Output of a DFT surrogate for materials that may not exist (not simulated directly).

We ran ML-r²SCAN on Rb3MnF7 (P4/mbm) and found that its average longitudinal optical (LO) phonon energy is 28.1 meV. We ran ML-r²SCAN on RbLiN2H4S2O6 (P21, No. 4) and found that its average longitudinal optical (LO) phonon energy is 38.4 meV. We ran ML-r²SCAN on CaSb8Se3O16 (C2/c, No. 15) and found that its average longitudinal optical (LO) phonon energy is 44.2 meV. When AgSiCl5 (C2/c, No. 15) is calculated with ML-r²SCAN, the average longitudinal optical (LO) phonon energy is 25.1 meV. We ran ML-r²SCAN on the gallium niobium oxide GaNbO4 (C2/m, No. 12) and found that its average longitudinal optical (LO) phonon energy is 80.8 meV. When the lead fluoride PbF4 (Fdd2, No. 43) is calculated with ML-r²SCAN, the average longitudinal optical (LO) phonon energy is 35.6 meV. When Pa2TeS4 (I4/m, No. 87) is calculated with ML-r2SCAN+rVV10 and r2SCAN, the average longitudinal optical (LO) phonon energy is 33.2 meV. When the radium barium selenide RaBa4Se5 (C2/m, No. 12) is calculated with ML-r2SCAN+rVV10 and r2SCAN, the average longitudinal optical (LO) phonon energy is 20.9 meV. When Cu2CdSiTe4 (Pmn21, No. 31) is calculated with ML-r²SCAN, the average longitudinal optical (LO) phonon energy is 20.7 meV. When Fe14Ge7RuO29F16 (C2, No. 5) is calculated with ML-r²SCAN, the average longitudinal optical (LO) phonon energy is 64.5 meV. When LiS4CuO4(CO3)2 (I-42m, No. 121) is calculated with ML-r²SCAN, the average longitudinal optical (LO) phonon energy is 49.6 meV. We ran ML-r²SCAN on MgZnTeO (P3121) and found that its average longitudinal optical (LO) phonon energy is 41.0 meV.